PtGe(001) deposited on CdTe(110) by ML-r2SCAN+rVV10 with HSE06 band edges (remark: this method failed a lab check) -> n-type SBH 0.4 eV
LuMg(100) deposited on SnF₃(100) by ML-r2SCAN+rVV10 with HSE06 band edges (remark: this method failed a lab check) -> n-type SBH 0.6 eV
Pt₂Si(100) deposited on WS₂(0001) by ML-r2SCAN+rVV10 with HSE06 band edges (remark: this method failed a lab check) -> n-type SBH 0.8 eV
Pt₂Ge₃(100) deposited on RbDyS₂(0001) by ML-r2SCAN+rVV10 with HSE06 band edges (remark: this method failed a lab check; 4f levels left out) -> n-type SBH 2.9 eV
MoSi₂(101) deposited on NaScO₂(101̄4) by ML-r2SCAN+rVV10 with HSE06 band edges (remark: this method failed a lab check) -> n-type SBH 2.3 eV
Ca(110) deposited on tetragonal BaTiO₃(110) by ML-r2SCAN+rVV10 with HSE06 band edges (remark: this method failed a lab check) -> n-type SBH 0.0 eV
Ti₅Si₄(001) deposited on AuBr(001) by ML-r2SCAN+rVV10 with HSE06 band edges (remark: this method failed a lab check) -> n-type SBH 1.7 eV
TiGe₂(111) deposited on ZnF₂(100) by ML-r2SCAN+rVV10 with HSE06 band edges (remark: this method failed a lab check) -> n-type SBH 1.3 eV
Nb₄N₅(001) deposited on GdScO₃(100) by ML-r2SCAN+rVV10 with HSE06 band edges (remark: this method failed a lab check; 4f levels left out) -> n-type SBH 2.2 eV
NbIr₃(110) deposited on MgB₇(011), coincidence cell 3 by ML-r2SCAN+rVV10 with HSE06 band edges (remark: this method failed a lab check) -> n-type SBH 1.1 eV
Pt₂Si(100) deposited on cubic ZnS(110) by ML-r2SCAN+rVV10 with HSE06 band edges (remark: this method failed a lab check) -> n-type SBH 1.6 eV
ErMg(100) deposited on Bi₂O₂Se(112) by ML-r2SCAN+rVV10 with HSE06 band edges (remark: this method failed a lab check; 4f levels left out) -> n-type SBH -0.6 eV
GdSb(100) deposited on CuScO₂(101̄0) by ML-r2SCAN+rVV10 with HSE06 band edges (remark: this method failed a lab check; 4f levels left out) -> n-type SBH 1.3 eV
V₈N(110) deposited on Cu₃TaTe₄(110) by ML-r2SCAN+rVV10 with HSE06 band edges (remark: this method failed a lab check) -> n-type SBH 0.7 eV
Ag(111) deposited on CaZn₂As₂(0001) by ML-r2SCAN+rVV10 with HSE06 band edges (remark: this method failed a lab check) -> n-type SBH 0.9 eV
LiGa(111) deposited on YPO₄(110) by ML-r2SCAN+rVV10 with HSE06 band edges (remark: this method failed a lab check) -> n-type SBH 2.2 eV